Neural-network predictions for possibly hypothetical materials (not calculations):

Calculations on Al(001) on rock salt-type BaO(001) with ML-r2SCAN+rVV10 (remark: this method failed a lab check) yield a work of interfacial separation per unit area of 1.03 J m-2.